Machine-learning estimates, not calculations

Si2N2O in Cmc21, Sr on Si's site next to a vacancy of O
functional: ML-estimated HSE06
remark: shallow levels aren't counted
double donor level (2+/+) above E$_v$: 0.76 eV

SiC in P63mc, Ca migration by the interstitial mechanism, 4H, charge +2
functional: estimated r2SCAN
migration barrier: 2.38 eV